Machine-learning estimates, not calculations

Q: What does ML-predicted r2SCAN+rVV10 give for the orthorhombic palladium monosilicide (011)/tetragonal V$_{3}$S (110) interface?
A: The work of separation is 2.7 J/m2.

Task: estimate the ML-predicted r2SCAN+rVV10 result for I4/mmm NbPd3(001) on P-3m1 Ti2O(0001).
Answer: work of separation 5.1 J/m2

Q: What does ML-predicted r2SCAN+rVV10 give for CuAu (101) on a vanadium disilicide (11$\bar{2}$1) substrate (remark: this method has passed no lab check, and failed one on pairs that react)?
A: The work of separation is 2.6 J/m2.

Q: What does ML-predicted r2SCAN+rVV10 give for the trigonal ditantalum nitride (11$\bar{2}$$\bar{1}$)/orthorhombic chromium tetraboride (001) interface?
A: The work of separation is 4.5 J/m2.

Task: estimate the ML-predicted r2SCAN+rVV10 result for the tetragonal copper aluminum diselenide (101)/rhombohedral cadmium chloride (0001) interface.
Answer: work of separation 0.2 J/m2

Task: estimate the ML-predicted r2SCAN+rVV10 result for the hexagonal AuSn (0001)/cubic niobium-germanium (100) interface.
Answer: work of separation 3.4 J/m2

Task: estimate the ML-predicted r2SCAN+rVV10 result for Pm-3m LaCd(100) on P63/mmc Ti2InN(0001).
Answer: work of separation 2.8 J/m2

Task: estimate the ML-predicted r2SCAN+rVV10 result for the cubic rhodium (100)/orthorhombic antimony selenide (100) interface (remark: this method failed a lab check: work of separation).
Answer: work of separation 2.5 J/m2

Q: What does ML-predicted r2SCAN+rVV10 give for the hexagonal Ti$_{2}$AlC (0001)/monoclinic Sr$_{2}$Ru$_{3}$O$_{10}$ (10$\bar{1}$) interface?
A: The work of separation is 6.7 J/m2.

Task: estimate the ML-predicted r2SCAN+rVV10 result for F-43m AlP(111)A on P-3m1 Ag2BaS2(0001).
Answer: work of separation 1 J/m2

Q: What does ML-predicted r2SCAN+rVV10 give for P4/nmm TmOI(001) on I4/mmm Sr2ZnN2(110)?
A: The work of separation is 0.4 J/m2.

Q: What does ML-predicted r2SCAN+rVV10 give for I4/mmm SnF4(001) on F-43m CdS(110)?
A: The work of separation is 0.3 J/m2.

Task: estimate the ML-predicted r2SCAN+rVV10 result for the monoclinic molybdenum dioxide (010)/tetragonal tristrontium silicate (110) interface (remark: this method failed a lab check: work of separation).
Answer: work of separation 1.5 J/m2

Task: estimate the ML-predicted r2SCAN+rVV10 result for Im-3m Na(110) on I-42d MgSiAs2(101) (remark: this method failed a lab check: work of separation).
Answer: work of separation 1.1 J/m2

Task: estimate the ML-predicted r2SCAN+rVV10 result for C2/c CaAl4O7(100) on P312 SrGeTeO6(11-20).
Answer: work of separation 1.7 J/m2

Q: What does ML-predicted r2SCAN+rVV10 give for I4/mcm Zr2Ni(110) on Pnma ThSe2(100) (remark: this method failed a lab check: work of separation)?
A: The work of separation is 2.1 J/m2.